Neural-network predictions for possibly hypothetical materials:

## Mg3MoN4 (space group Pmn21), Cu on Mg's site
ML-DFT-HSE06 results
remark: further charges may be stable
(+/0) CTL above the VBM: 0.47 eV

## monoclinic MgBe$_8$P$_6$ (space group P2$_1$/m), P-on-Mg antisite (P$_{\mathrm{Mg}}$)
ML-DD-RSH-CAM results
remark: further charges may be stable
acceptor ionization energy (0/-): 0.92 eV